Machine-learning estimates, not calculations

{"compound": "Xe (111) covered by Ca3SiO (110)", "method": "ML-predicted r2SCAN+rVV10", "ideal work of separation (W_sep) [J m-2]": 0.2}
{"compound": "Fm-3m Yb(110) on I4/mmm TiGa3(112)", "method": "ML-predicted r2SCAN+rVV10", "ideal work of separation (W_sep) [J m-2]": 1.8}
{"compound": "CaTi2O4 (010) covered by PrB6 (111)", "method": "ML-predicted r2SCAN+rVV10", "ideal work of separation (W_sep) [J m-2]": 1.8}
{"compound": "P63/mmc BN(0001) on P-6c2 BaTiSi3O9(0001)", "method": "ML-predicted r2SCAN+rVV10", "ideal work of separation (W_sep) [J m-2]": 0.4}
{"compound": "Ag2GeS3 (100) covered by tetragonal ZrO2 (101)", "method": "ML-predicted r2SCAN+rVV10", "ideal work of separation (W_sep) [J m-2]": 0.4}
{"compound": "Pt2Ge (10-10) covered by LaZn (110)", "method": "ML-predicted r2SCAN+rVV10", "ideal work of separation (W_sep) [J m-2]": 3.4}
{"compound": "P-6m2 MoC(10-10) on P4/mbm YB4(110)", "method": "ML-predicted r2SCAN+rVV10", "ideal work of separation (W_sep) [J m-2]": 4}
{"compound": "SrTe (100) covered by ZrSiSe (001)", "method": "ML-predicted r2SCAN+rVV10", "remark": "this method failed a lab check: work of separation", "ideal work of separation (W_sep) [J m-2]": 0.3}
{"compound": "R-3m Y2C(0001) on Pm-3m Na3OCl(110)", "method": "ML-predicted r2SCAN+rVV10", "remark": "this method failed a lab check: work of separation", "ideal work of separation (W_sep) [J m-2]": 0.4}
{"compound": "Fm-3m Pt(100) on Fm-3m Au(111)", "method": "ML-predicted r2SCAN+rVV10", "ideal work of separation (W_sep) [J m-2]": 3.1}
{"compound": "6H SiC (0001)A covered by cubic HfO2 (111)", "method": "ML-predicted r2SCAN+rVV10", "ideal work of separation (W_sep) [J m-2]": 1.9}
{"compound": "TiAl3 (112) covered by Rh2P (110)", "method": "ML-predicted r2SCAN+rVV10", "ideal work of separation (W_sep) [J m-2]": 3.5}
{"compound": "P2/c ZnWO4(010) on P-31m CaSb2O6(11-20)", "method": "ML-predicted r2SCAN+rVV10", "ideal work of separation (W_sep) [J m-2]": 1.4}
{"compound": "KMgF3 (100) covered by RbTmS2 (10-11)", "method": "ML-predicted r2SCAN+rVV10", "ideal work of separation (W_sep) [J m-2]": 0.4}
{"compound": "AlP (111)A covered by BiI3 (0001)", "method": "ML-predicted r2SCAN+rVV10", "ideal work of separation (W_sep) [J m-2]": 0.7}
{"compound": "ZnSe (110) covered by Ir (100)", "method": "ML-predicted r2SCAN+rVV10", "remark": "this method failed a lab check: work of separation", "ideal work of separation (W_sep) [J m-2]": 2.5}
{"compound": "Pd7Se2 (100) covered by CoSi2 (110)", "method": "ML-predicted r2SCAN+rVV10", "ideal work of separation (W_sep) [J m-2]": 3.1}
{"compound": "Cmcm V2B3(010) on Pnma IrGe(011)", "method": "ML-predicted r2SCAN+rVV10", "ideal work of separation (W_sep) [J m-2]": 4.1}
{"compound": "NbAs2 (20-1) covered by TbHg (111)", "method": "ML-predicted r2SCAN+rVV10", "ideal work of separation (W_sep) [J m-2]": 2.5}
{"compound": "tetragonal MoO2 (100) covered by hexagonal Co (0001)", "method": "ML-predicted r2SCAN+rVV10", "ideal work of separation (W_sep) [J m-2]": 1.7}
{"compound": "BiInO3 (100) covered by VB (111)", "method": "ML-predicted r2SCAN+rVV10", "remark": "this method failed a lab check: work of separation", "ideal work of separation (W_sep) [J m-2]": 2.1}
{"compound": "W2B (101) covered by HfW2 (110)", "method": "ML-predicted r2SCAN+rVV10", "ideal work of separation (W_sep) [J m-2]": 7}
{"compound": "Li2CN2 (101) covered by Cu3Al (100)", "method": "ML-predicted r2SCAN+rVV10", "remark": "this method failed a lab check: work of separation", "ideal work of separation (W_sep) [J m-2]": 0.5}
{"compound": "Al4C3 (0001) covered by Zr3Te (101)", "method": "ML-predicted r2SCAN+rVV10", "remark": "this method failed a lab check: work of separation", "ideal work of separation (W_sep) [J m-2]": 1.5}